Wherever a method is named below, the value is a machine-learned estimate of what it would give, not a calculation or measurement. Some random noise has been added.

With exchange and correlation described by ML-predicted HSE06, the pair binding energy (neutral charge states, negative if unbound) for a single H atom replacing F and Bi occupying one Ca site side by side in CaF2 (Fm-3m) is 3.24 eV.
For the relaxed separation work (lower of the values for leaving the impurity on the film or on the substrate) for the Ga(010)/4H-type SiC(11-20) stack with 6.5 atoms/nm² of Mg between the layers (remark: this method failed its lab check), the ML-predicted r2SCAN+rVV10 value is 2.07 J/m2.
We consider the first-neighbour pair formed by an interstitial Pt atom and the Zn-on-Si substitution in SiGe, ordered as zinc blende (the real alloy is random), for which the ML-predicted HSE06 pair binding strength (energy by which the neutral pair lies below its separate neutral constituents) is about 1.62 eV.
Entry for Mo at an interstitial site next to an extra S atom between lattice sites in silicon: ML-predicted HSE06 binding energy (separated minus paired, all defects neutral) = about 0.3 eV.
This section concerns the 1NN complex of the Ni_Si substitutional defect with P on the Si sublattice in silicon, whose pair binding energy (energy of the isolated neutral defects minus that of the neutral pair) in ML-predicted HSE06 is 1.61 eV.
Method: ML-predicted HSE06; property: pair dissociation energy (energy needed to split the neutral pair into isolated neutral defects); structure: the nearest-neighbour pair of Sb at a site normally held by F and a single F vacancy in fluorite CaF2; value: 3.4 eV.
If you need the bulk-to-interface transfer energy (dopant energy at the best interface site minus that in the semiconductor) for the Os/Si(110) heterointerface hosting an interstitial F atom (remark: an idealized interface), ML-predicted r2SCAN gives -1.7 eV.
For the interfacial dopant segregation energy of P occupying one Si site at the interface that Si(110) forms with RhSi (remark: an idealized interface), ML-predicted r2SCAN yields -0.8 eV.
Result for the interface between Rh(111) and Sr-ended SrHfO3(101) (orthorhombic perovskite structure) containing a sheet density of 1.3e15 N atoms per cm² (remark: this method failed a lab check: a work of adhesion's change between two substrates), ML-predicted r2SCAN+rVV10 level, relaxed work of separation (impurity left on the energetically preferred surface): about 0.35 J/m2.
The ML-predicted HSE06 defect-defect binding energy for a single Re atom replacing W directly beside one Zn atom adsorbed on the sheet in monolayer WSe2 (remark: all defects neutral) is about 1.5 eV.
We report the ML-predicted HSE06 interstitial detachment energy (cost of moving the added interstitial far from the cluster, all species neutral) for a vacancy decorated with three Mg on adjacent substitutional sites in Si with an interstitial Fe atom attached as 2.8 eV.
Using ML-predicted r2SCAN, we find that the relaxed work of adhesion for the In(101)/rock salt-type VC(001) interface after the addition of H at 2/3 monolayer coverage (remark: not checked against measurements) is 0.20 J/m2.
Estimated segregation energy (energy change on moving the dopant from inside the semiconductor to its most stable interface site) for interstitial Li located at the Si(111)/LaGe boundary (remark: an idealized interface) (ML-predicted r2SCAN): -0.2 eV.
